A fitted model's guesses for possibly hypothetical materials (not first-principles results).

When the Mg$_{2}$Cu/BeTe(001) metal-semiconductor junction is calculated with ML-r²SCAN with HSE06 band edges (remark: this method failed a lab check), the electron barrier is 1.39 eV.